# Neural-network predictions for materials that may not exist (not simulated directly)

## Ru₂Mn₂YC [P4/mmm]
ML-r²SCAN results
bulk modulus K: 157 GPa

## TiCr2 on β-Ga2O3(-201)
ML-r2SCAN with HSE06 band edges results
remark: this method failed a lab check
electron barrier height: -0.13 eV

## VZrCl₆ [P3̄1m]
ML-HSE results
high-frequency dielectric constant ε_∞: 3.38

## Tl(0001)/YAlO₃(100)
ML-r2SCAN+rVV10 with HSE06 band edges results
electron barrier height: 2.99 eV

## AuZn on AlGaSb₂(001)
ML-r²SCAN results
interface energy: 0.45 J m⁻²

## GaCu₂Te [P2₁/c]
ML-r²SCAN results
bulk modulus K: 51.5 GPa

## BL YBiTe₃
ML-r2SCAN+rVV10 results
remark: this method failed a lab check
W_sep: 0.272 J m⁻²

## TlCuZrO3 [Cmcm]
ML-r²SCAN results
remark: without LO-TO splitting
highest Γ-point phonon frequency: 690 cm⁻¹

## Be₃Zn₂S₅(100) surface [Cmc2₁]
ML-r²SCAN results
IP: 6.72 eV

## Fm3̄m MgS(100) on P6̄2m CaP(101̄0)
ML-r2SCAN+rVV10 with HSE06 band edges results
valence band offset ΔE_v (positive if lower in CaP): -2.45 eV

## Mn₃P₂O₈ [P2₁/c]
ML-r²SCAN results
m_h*: 8.3 m₀

## phosphorus in copper at 650 K
ML-r²SCAN results
grain boundary segregation free energy: -0.85 eV

## Pnnm RuSb₂(110) on R3̄c RhF₃(101̄4)
ML-r2SCAN+rVV10 with HSE06 band edges results
valence band offset ΔE_v (positive if lower in RhF₃): 1.03 eV

## LuCsO₂ [I4̄2d]
ML-DD-RSH-CAM with spin-orbit coupling results
estimated bandgap: 6.45 eV

## In(101)/Na₂O(111)
ML-r2SCAN+rVV10 with HSE06 band edges results
electron barrier height: 1.45 eV

## Ge₅₁As₁₁Te₃₁Se₇ glass
ML-r2SCAN with HSE06's shift results
remark: a learned potential made the glass; this method failed a lab check
estimated Tauc band gap: 0.38 eV